Estimates for ideal, clean interfaces

crystal	functional	remark	interfacial work of separation [J/m2]
trirutile-type Bi2MgO6(110)/tetragonal BaTiO3(110)	ML-r²SCAN+rVV10	-	1.71
CsCl-type HoMg(100)/Cu3Au-type HfIr3(100)	ML-r²SCAN+rVV10	-	4.74
hexagonal ScB2(11-20)/cubic Ir(110)	ML-r²SCAN+rVV10	-	4.84
orthorhombic ZrPtGe(100)/body-centered cubic Nb(110)	ML-r²SCAN+rVV10	-	3.73
trigonal HfTe2(0001)/orthorhombic SrZnO2(001)	ML-r²SCAN+rVV10	this method failed a lab check: work of separation	0.53
tetragonal Ta2Ni(110)/NaCl-type TbAs(100)	ML-r²SCAN+rVV10	-	2.91
Cu3Au(111)/anti-CdI2-structured Nb2C(0001)	ML-r²SCAN+rVV10	this method has passed no lab check, and failed one on pairs that react	4.07
Fm-3m DyH2(111) on Fd-3m C(111)	ML-r²SCAN+rVV10	this method failed a lab check: work of separation	3.65
Pm-3m TbHg(111) on Pmmn Cu3Al(100)	ML-r²SCAN+rVV10	-	2.35
hexagonal MnSb(10-10)/cubic NaCl(100)	ML-r²SCAN+rVV10	this method failed a lab check: work of separation	0.21
Na(110)/C49-structured HfSi2(101)	ML-r²SCAN+rVV10	this method has passed no lab check, and failed one on pairs that react	1.12
Pnma PdGe(101) on P3121 GaPO4(0001)	ML-r²SCAN+rVV10	this method failed a lab check: work of separation	1.63